These calculated values have been blurred a little, so none is exact

approximate DFT-HSE06 predicts that Mn_i-Au_Si in diamond cubic silicon [No. 227] has an association energy (energy released on pairing) for Fermi energy at the conduction band edge of 1.71 eV.
approximate DFT-HSE06 gives Al on Zn's site next to N on O's site in InGaZnO4 [P2/m] (an ordered alloy) an association energy (energy released on pairing) for Al_Zn[1+] + N_O[0] → (Al_Zn-N_O)[1+] of 0.08 eV.
approximate DFT-HSE06 predicts that Mg on Ga's site next to interstitial H in wurtzite GaN [P63mc] has an association energy (energy released on pairing) for Fermi energy at the valence band edge of 0.88 eV.
approximate DFT-HSE06 gives H_i-C_O in monoclinic hafnium oxide [No. 14] an association energy (energy released on pairing) for C_O[2-] + H_i[1-] → (C_O-H_i)[3-] of -0.58 eV.
approximate DFT-HSE06 gives C on O's site next to C on O's site in bixbyite In2O3 [Ia-3] (remark: C_O–C_O(+6) may not be converged; the host may rearrange around C_O(+4); a level of C_O–C_O may be missing) an association energy (energy released on pairing) for C_O[2+] + C_O[4+] → (C_O-C_O)[6+] of -0.53 eV.
approximate DFT-HSE06 gives Hf on Ga's site next to Hf on Ga's site in β-Ga2O3 [C2/m] an association energy (energy released on pairing) for Hf_Ga[1+] + Hf_Ga[1+] → (Hf_Ga-Hf_Ga)[2+] of -0.39 eV.